ML estimates for real and hypothetical materials (not simulated directly).

We ran ML-r2SCAN shifted to the HSE06 gap + SOC on Cs$_{15}$K$_2$RbCl$_{18}$ (P2$_1$/m, #11) and found that its direct absorption edge (α = 1 μm⁻¹) is 6.0 eV.
We ran ML-r2SCAN shifted to the HSE06 gap on Ag$_2$MgGaF$_6$ (P$\bar{1}$, #2) and found that its direct absorption edge (α = 1 μm⁻¹) is 2.1 eV.
When Sn$_2$OF$_2$ (C2/m, #12) is calculated with ML-r2SCAN shifted to the HSE06 gap, the direct absorption edge (α = 1 μm⁻¹) is 3.4 eV.
We ran ML-r2SCAN shifted to the HSE06 gap + SOC on BiTiNbO$_6$ (P$\bar{3}$1c, #163) and found that its direct absorption edge (α = 1 μm⁻¹) is 3.0 eV.